* C14H16O4Se (P-1): ML-r2SCAN+rVV10 m_e* 6.8 m₀
* Bi (0001) on top of LiTaO3 (10−10): ML-r2SCAN+rVV10 (remark: this method failed a lab check) separation work 0.30 J m-2
* plutonium iron silicide PuFe2Si2 (I4/mmm), interchange of one Fe atom and one Pu atom, charge: 0: ML-DFT (r2SCAN) energy required to interchange two atoms on nearby lattice sites 3.85 eV
* Ag (001) on top of KBr (110): ML-r2SCAN+rVV10 (remark: this method failed a lab check) separation work 0.41 J m-2
* FeIn2Se4 (I-42m): ML-r2SCAN+rVV10 predicted band gap 0.35 eV
* Ba2(BrO2)4·7H2O (C2/c): ML-r2SCAN+rVV10 E_f -1.05 eV per atom
* tungsten boride W3B2 (P4/mbm), neutral B vacancy (V_B), boron chemical potential at its upper limit: ML-DFT (r2SCAN) defect formation energy 0.51 eV
* magnesium indium gallium sulfide Mg5In4Ga4S17 (I-4): ML-r2SCAN+rVV10 shear elastic modulus 20.8 GPa
* BaSi7Sb5As5 (P-1): ML-DFT (r2SCAN) static relative permittivity 16.8
* Fe2O3S (Pm): ML-DFT (r2SCAN) predicted band gap 0.04 eV
* LaMgPt6 (P4/mmm): ML-DFT (r2SCAN) K_0 176 GPa
* caesium dihydrogen phosphate (P21): ML-DFT (r2SCAN) static relative permittivity 5.89
* P-3m1 MgI2(0001) on Fm-3m CrN(100): ML-r2SCAN+rVV10 (remark: this method failed a lab check) ideal work of separation (W_sep) 0.38 J m-2
* Na2NbPO6 (Imm2): ML-DFT (r2SCAN) m_e* 1.73 m₀
* Ge7N8 (Cm), Ge-site Mg (Mg_Ge): ML-hybrid DFT (HSE06) (remark: further charges may be stable) transition level ε(-/0) measured from the VBM 0.71 eV
* CaCuGeO4 (P63mc): ML-hybrid DFT (HSE06) predicted band gap 3.43 eV
* Y2Zr12Cu3Te4Se4 (C2), neutral Cu vacancy, Cu-rich: ML-r2SCAN+rVV10 defect formation energy 1.60 eV
* hafnium zinc arsenide HfZn2As2 (P-3m1): ML-DFT (r2SCAN) K_0 91 GPa
* BiCuP2Se6 (R-3), (0001) facet: an ML model of the study of adsorption in HSE06+D4 (starting from r2SCAN+rVV10's structures) H adsorption energy (HSE06+D4) 1.20 eV
* amorphous GaGeSe (atomic ratio Ga:Ge:Se = 5:18:77): ML-r2SCAN with HSE06's shift (remark: a learned potential made the glass; this method failed a lab check) predicted Tauc gap 1.65 eV
* 6H-Ru₂InBa₃O₉, Dy incorporated on the Ru sublattice: ML-hybrid DFT (HSE06) (remark: further charges may be stable; 4f levels left out) transition level ε(0/+) measured from the VBM 0.40 eV
* Cs4GaBSb2Te2 (C2), (100) facet: ML-DFT (r2SCAN) IP 2.80 eV
* CuS2–Si (100) interface, with Mo segregation: ML-r2SCAN with HSE06 band edges (remark: this method failed a lab check) n-type Schottky barrier 0.23 eV
* amorphous Bi22.6Zr12.2Ge2.2O62.9: ML-DFT (r2SCAN) (remark: a learned potential made the glass) static dielectric constant 24.4